an ML model of a dielectric-dependent hybrid with spin–orbit coupling predicts that the Sr0.5Pb0.5Hf0.5Sn0.5O3–KNb0.5Sb0.5O3 heterointerface (substrate: Sr0.5Pb0.5SnO3(001)) (remark: this method failed a lab check) has a VBO (first layer relative to the second layer) of 0.8 eV. ML-r2SCAN+rVV10 gives the monolayer SnS2/VSe2 interface an ideal work of separation (unrelaxed) of 0.2 J m-2.